# Learned estimates of DFT results for materials that may not exist

- Hf3Y on amorphous HfO2: ML-r2SCAN (remark: a learned potential made the glass; this method failed a lab check) effective work function 3.35 eV
- a-Al₂O₃/largely disordered CdTl interface: ML-r2SCAN (remark: a learned potential made the glass; this method failed a lab check) effective work function 3.84 eV
- a-Al₂O₃/PdTa interface: ML-r2SCAN (remark: a learned potential made the glass; this method failed a lab check) effective work function 4.27 eV
- a-Al₂O₃/Pd₃W interface: ML-r2SCAN (remark: a learned potential made the glass; this method failed a lab check) effective work function 4.67 eV
- a-HfO₂/crystalline ZrAlN₂ interface, with 4.5 interfacial O atoms per nm²: ML-r2SCAN (remark: a learned potential made the glass; this method failed a lab check) effective work function 3.81 eV
- Re3Bi on amorphous Al2O3: ML-r2SCAN (remark: a learned potential made the glass; this method failed a lab check) effective work function 4.39 eV
- a-Al₂O₃/TiTc interface, with 2 interfacial O atoms per nm²: ML-r2SCAN (remark: a learned potential made the glass; this method failed a lab check) effective work function 4.05 eV
- a-Al₂O₃/AuV interface: ML-r2SCAN (remark: a learned potential made the glass; this method failed a lab check) effective work function 4.42 eV